Estimates for ideal, clean interfaces

At the ML-r2SCAN+rVV10 level, a film of orthorhombic Si2CN4 (100) on cubic SrTe (100) shows a work of separation of 0.73 J/m².
According to ML-r2SCAN+rVV10, a film of tetragonal TaO2 (100) on fcc Pt (111) has a work of separation of 2.37 J/m².
According to ML-r2SCAN+rVV10, Pm-3m ZrRh3(111) on Pm-3m TiRu(111) has a work of separation of 4.27 J/m².
According to ML-r2SCAN+rVV10, a film of orthorhombic SrRuO3 (010) on cubic CaS (100) (remark: this method failed a lab check: work of separation) has a work of separation of 2.48 J/m².